Estimates from a network trained on simulations for known or invented materials.

Within ML-r2SCAN+rVV10, a-Sn0.54Ca0.46O0.99N0.366 (remark: a learned potential made the glass) is found to have a formation energy relative to the pure elements of -1.87 eV/atom.
Within ML-r2SCAN+rVV10, a-Al0.68Mg0.32O0.473N0.578 (remark: a learned potential made the glass) is found to have a formation energy relative to the pure elements of -2.06 eV/atom.
Within ML-r2SCAN+rVV10, a-B75Si25 (2.172 g/cc) (remark: a learned potential made the glass) is found to have a formation energy relative to the pure elements of 0.31 eV/atom.
Within ML-r2SCAN+rVV10, a-Si6B58N36 (at.%, 2.889 g/cc) (remark: a learned potential made the glass) is found to have a formation energy relative to the pure elements of -0.54 eV/atom.
a-Fe55B28P17 was studied in ML-DFT-r2SCAN (remark: a learned potential made the glass), where its formation energy relative to the pure elements equals -0.06 eV/atom.
amorphous Sc60Al30Ta7P3 oxide was studied in ML-r2SCAN+rVV10 (remark: a learned potential made the glass), where its formation energy relative to the pure elements equals -3.53 eV/atom.
Within ML-r2SCAN+rVV10, amorphous As44P23Te33 (remark: a learned potential made the glass) is found to have a formation energy relative to the pure elements of 0.15 eV/atom.
a-Si0.72Ti0.28O0.839N0.774 was studied in ML-r2SCAN+rVV10 (remark: a learned potential made the glass), where its formation energy relative to the pure elements equals -2.07 eV/atom.
Ti63W19B18 amorphous alloy was studied in ML-DFT-r2SCAN (remark: a learned potential made the glass), where its formation energy relative to the pure elements equals -0.05 eV/atom.
Within ML-r2SCAN+rVV10, a-Ga12Si33Se55 (remark: a learned potential made the glass) is found to have a formation energy relative to the pure elements of -0.34 eV/atom.
amorphous 52ZnO–48SnO2 (mol%) was studied in ML-r2SCAN+rVV10 (remark: a learned potential made the glass), where its formation energy relative to the pure elements equals -1.68 eV/atom.
amorphous Ta74Ba10Zn9Hf7 oxide was studied in ML-r2SCAN+rVV10 (remark: a learned potential made the glass), where its formation energy relative to the pure elements equals -3.05 eV/atom.